Approximate values from a learned model for known or invented materials:

ML-r²SCAN run on Zn7CdTe4Se4 (P-1, no. 2) finished: predicted slope of the minimum direct gap vs. ln(V/V0) = -3.86 eV
ML-r²SCAN+rVV10 run on N18H12F4 (P-1, no. 2) finished: predicted slope of the minimum direct gap vs. ln(V/V0) = 0.37 eV
ML-r²SCAN+U run on Cu2TiTcO6 (C2/c, no. 15) finished: predicted slope of the minimum direct gap vs. ln(V/V0) = 0.17 eV
ML-r²SCAN run on CdLa2S4 (Fd-3m) finished: predicted slope of the minimum direct gap vs. ln(V/V0) = -0.18 eV
ML-r²SCAN run on Ba4Ag3Sn7P15 (P-1, no. 2) finished: predicted slope of the minimum direct gap vs. ln(V/V0) = -0.20 eV
ML-r²SCAN run on SrB4S7 (Pmn21) finished: predicted slope of the minimum direct gap vs. ln(V/V0) = 2.24 eV
ML-r²SCAN+rVV10 run on Fr2CsNaYAg2I9 (C2/m, no. 12) finished: predicted slope of the minimum direct gap vs. ln(V/V0) = 1.24 eV
ML-r²SCAN run on Mg3Ga3NbSi2O14 (P321) finished: predicted slope of the minimum direct gap vs. ln(V/V0) = -2.54 eV
ML-r²SCAN+U run on Ca2La8Ti5Tc3O34 (P-1, no. 2) finished: predicted slope of the minimum direct gap vs. ln(V/V0) = 0.94 eV
ML-r²SCAN run on barium holmium niobate (C2/m, no. 12) (remark: 4f levels left out) finished: predicted slope of the minimum direct gap vs. ln(V/V0) = -2.90 eV
ML-r²SCAN run on Lu3Ga6Br2ClO12 (P1, no. 1) finished: predicted slope of the minimum direct gap vs. ln(V/V0) = -2.86 eV
ML-r²SCAN run on Ga5Bi6B5Pd2O28 (C2) finished: predicted slope of the minimum direct gap vs. ln(V/V0) = -0.39 eV
ML-r²SCAN run on SrZn2F6 (C2/m) finished: predicted slope of the minimum direct gap vs. ln(V/V0) = -1.71 eV
ML-r²SCAN run on Mg16Te9Se3S4 (P2/m) finished: predicted slope of the minimum direct gap vs. ln(V/V0) = -0.30 eV
ML-r²SCAN run on Cs2HfGe2O6 (R-3m) finished: predicted slope of the minimum direct gap vs. ln(V/V0) = -2.74 eV
ML-r²SCAN run on Na3Sc(InO3)2 (P21/c, no. 14) finished: predicted slope of the minimum direct gap vs. ln(V/V0) = -5.67 eV
ML-r²SCAN run on calcium gallium sulfide (Pnma, no. 62) finished: predicted slope of the minimum direct gap vs. ln(V/V0) = 0.01 eV
ML-r²SCAN+U run on Ba2NbOF6 (Cc, no. 9) finished: predicted slope of the minimum direct gap vs. ln(V/V0) = 0.42 eV
ML-r²SCAN+U run on NiNb2Te2O10 (P-1, no. 2) finished: predicted slope of the minimum direct gap vs. ln(V/V0) = 1.41 eV
ML-r²SCAN run on NdTeF (P4/nmm) (remark: 4f levels left out) finished: predicted slope of the minimum direct gap vs. ln(V/V0) = 2.92 eV
ML-r²SCAN+U run on Ni2Mn3O8 (C2/m) finished: predicted slope of the minimum direct gap vs. ln(V/V0) = -1.60 eV
ML-r²SCAN+rVV10 run on Dy9Sc3Te12N4 (P-1, no. 2) (remark: 4f levels left out) finished: predicted slope of the minimum direct gap vs. ln(V/V0) = 2.24 eV
ML-r²SCAN run on Cs3Na8CoPb2O10 (I4/mmm) finished: predicted slope of the minimum direct gap vs. ln(V/V0) = -1.63 eV
ML-r²SCAN+rVV10 run on Be2TeSe (I-42d, no. 122) finished: predicted slope of the minimum direct gap vs. ln(V/V0) = 2.27 eV